Estimated by a model fitted to DFT

[estimated r2SCAN+rVV10] CaCu5-type YCo₅(112̄1) on top of hexagonal LiPd(101̄1): work of separation W_sep = 3.08 J m-2
[estimated r2SCAN+rVV10] bcc Mo(100) on top of rhombohedral AgInO₂(011̄2) (remark: this method failed a lab check: work of separation): work of separation W_sep = 2.68 J m-2
[estimated r2SCAN+rVV10] hexagonal NbB₂(0001) on top of trigonal Mg₄Ta₂O₉(0001) (remark: this method failed a lab check: work of separation): work of separation W_sep = 2.75 J m-2
[estimated r2SCAN+rVV10] NaCl-type LiH(100) on top of cubic CuBr(100): work of separation W_sep = 0.55 J m-2
[estimated r2SCAN+rVV10] tetragonal WSi₂(001) on top of cubic NaF(100) (remark: this method failed a lab check: work of separation): work of separation W_sep = 0.34 J m-2
[estimated r2SCAN+rVV10] tetragonal Ti₅Se₄(110) on top of cubic HfN(100): work of separation W_sep = 1.2 J m-2
[estimated r2SCAN+rVV10] antiperovskite Ti₃AlC(111) on top of bcc Na(100): work of separation W_sep = 1.43 J m-2
[estimated r2SCAN+rVV10] Cmcm Pd3S(001) on Ibam V6Si5(011): work of separation W_sep = 3.4 J m-2
[estimated r2SCAN+rVV10] NaCl-type ErAs(100) on top of trigonal CaI₂(0001) (remark: this method failed a lab check: work of separation): work of separation W_sep = 0.27 J m-2
[estimated r2SCAN+rVV10] fcc Au(111) on top of hexagonal CdSe(112̄0) (remark: this method failed a lab check: work of separation): work of separation W_sep = 0.79 J m-2
[estimated r2SCAN+rVV10] Fm-3m NaCl(110) on R-3m RbPrSe2(10-14): work of separation W_sep = 0.38 J m-2
[estimated r2SCAN+rVV10] orthorhombic CoGe₂(110) on top of α-Ti₃SiC₂(0001): work of separation W_sep = 4.72 J m-2
[estimated r2SCAN+rVV10] Immm Rb2PtS2(011) on P-3m1 SrMg2N2(10-11): work of separation W_sep = 0.48 J m-2
[estimated r2SCAN+rVV10] Na(110) bonded to ZnO(101̄0) (remark: this method failed a lab check: a work of adhesion's change between two substrates): work of separation W_sep = 0.91 J m-2
[estimated r2SCAN+rVV10] Cmcm ZrGe2(021) on Pm-3m Ti3AlN(110): work of separation W_sep = 3.79 J m-2
[estimated r2SCAN+rVV10] Immm CsO(010) on P-3m1 CaI2(0001): work of separation W_sep = 0.27 J m-2